Machine-learning estimates, not calculations

* α-quartz silicon dioxide, migration of the Se_O–V_O pair, neutral: surrogate r²SCAN migration barrier 4.83 eV
* zinc-blende gallium antimonide, nearest-neighbor F_Sb–Cr_i pair: ML-predicted HSE06 (remark: shallow levels aren't counted) transition level ε(0/−) measured from the VBM 0.65 eV
* 2H-WS2 in P63/mmc, Na on W's site next to O on S's site: surrogate HSE06 association energy (Na_W[−] + O_S[0] + h⁺ → (Na_W–O_S)[0], positive means attraction) 1.15 eV
* calcium fluoride in Fm-3m, nearest-neighbor C_F–C_i pair: ML-HSE06 association energy (Fermi energy at the conduction band edge, positive means attraction) -0.19 eV
* C in Fd-3m, S on C's site next to interstitial O: estimated HSE06 (remark: shallow levels aren't counted) transition level ε(0/−) measured from the VBM 4.59 eV
* IGZO in P2/m, nearest-neighbor B_In–Y_Zn pair, an ordered alloy: ML-HSE06 association energy (Fermi energy at mid-gap, positive means attraction) 0.41 eV
* m-hafnium dioxide, nearest-neighbor Y_Hf–N_i pair: ML-estimated HSE06 (remark: shallow levels aren't counted) transition level ε(−/2−) measured from the VBM 2.86 eV
* hexagonal lanthanum(III) oxide in P-3m1, nearest-neighbor Al_La–Mn_i pair: surrogate HSE06 association energy (neutral defects, positive means attraction) 0.7 eV
* rutile germanium oxide in P42/mnm, nearest-neighbor C_O–Zn_Ge pair: estimated HSE06 association energy (C_O[−] + Zn_Ge[2−] → (C_O–Zn_Ge)[3−], positive means attraction) -1.19 eV
* Si in Fd-3m, Bi migration by the interstitial mechanism, diamond-cubic, charge +3: ML-predicted HSE06 migration barrier 1.64 eV
* 3C-silicon carbide, migration of the Re_Si–V_Si pair, neutral: ML-HSE06 migration barrier 4.91 eV
* rutile SnO2 in P42/mnm, vacancy of Sn next to interstitial Ni: estimated HSE06 association energy (V_Sn[−] + Ni_i[+] → (V_Sn–Ni_i)[0], positive means attraction) 4.25 eV
* diamond-cubic Ge in Fd-3m, Al on Ge's site next to interstitial K: ML-estimated HSE06 association energy (Al_Ge[−] + K_i[+] → (Al_Ge–K_i)[0], positive means attraction) 0.41 eV
* 2H-MoS2 in P63/mmc, O on S's site next to interstitial O: ML-predicted HSE06 association energy (Fermi energy at the conduction band edge, positive means attraction) 0.44 eV
* zinc-blende gallium(III) arsenide in F-43m, nearest-neighbor Si_Ga–O_i pair: estimated HSE06 association energy (neutral defects, positive means attraction) 0.32 eV
* 2H-tungsten diselenide in P63/mmc, nearest-neighbor As_W–B_W pair: ML-predicted HSE06 association energy (As_W[0] + B_W[0] → (As_W–B_W)[0], positive means attraction) 0.52 eV
* HfZrO4 in Pc, Ag on Zr's site next to Y on Hf's site, an ordered alloy: surrogate HSE06 association energy (Ag_Zr[0] + Y_Hf[−] → (Ag_Zr–Y_Hf)[−], positive means attraction) 0.5 eV
* zinc-blende cadmium telluride, nearest-neighbor Na_Cd–N_i pair: ML-HSE06 association energy (Na_Cd[−] + N_i[+] → (Na_Cd–N_i)[0], positive means attraction) 0.75 eV
* bixbyite yttrium(III) oxide, diffusion of interstitial Te, +4 charge state: ML-estimated r²SCAN migration barrier 2.14 eV
* zinc-blende ZnS, migration of the Sn_Zn–V_Zn pair, neutral: surrogate HSE06 migration barrier 1.66 eV
* beta-Si3N4 in P63/m, As on N's site next to B on Si's site: ML-predicted HSE06 (remark: shallow levels aren't counted) transition level ε(0/−) measured from the VBM 2.28 eV
* zinc-blende boron nitride, diffusion of interstitial Re, neutral: ML-predicted HSE06 migration barrier 1.65 eV
* wurtzite zinc(II) oxide, nearest-neighbor Cl_O–P_O pair: surrogate HSE06 association energy (Cl_O[+] + P_O[−] → (Cl_O–P_O)[0], positive means attraction) 0.46 eV
* antiferrodistortive strontium titanium oxide, nearest-neighbor Si_Sr–Zr_Sr pair: estimated HSE06 (remark: shallow levels aren't counted) transition level ε(4+/2+) measured from the VBM 3 eV
* bixbyite indium sesquioxide in Ia-3, nearest-neighbor As_O–Sn_In pair: ML-predicted HSE06 (remark: shallow levels aren't counted) transition level ε(6+/4+) measured down from the CBM 1.67 eV
* zinc-blende Si0.5Ge0.5, nearest-neighbor Br_Si–Ni_i pair, an ordered alloy: estimated HSE06 (remark: shallow levels aren't counted) transition level ε(+/0) measured from the VBM 0.7 eV
* tetragonal zirconium oxide, diffusion of interstitial Bi, -1 charge state: ML-predicted HSE06 migration barrier 1.15 eV
* wurtzite BeO in P63mc, S on O's site next to a vacancy of Be: ML-estimated HSE06 association energy (S_O[0] + V_Be[−] → (S_O–V_Be)[−], positive means attraction) 2.67 eV
* wurtzite AlN in P63mc, Nb on Al's site next to O on N's site: ML-predicted HSE06 association energy (Nb_Al[0] + O_N[+] → (Nb_Al–O_N)[+], positive means attraction) 0.44 eV
* beta-Ga2O3 in C2/m, C on O's site next to interstitial O: ML-predicted HSE06 (remark: shallow levels aren't counted) transition level ε(2+/0) measured from the VBM 3.04 eV
* corundum (aluminium oxide), nearest-neighbor Cu_Al–S_O pair: estimated HSE06 (remark: shallow levels aren't counted) transition level ε(3+/2+) measured from the VBM 1.03 eV
* rock-salt magnesia, diffusion of interstitial Fe, +1 charge state: ML-HSE06 migration barrier 0.28 eV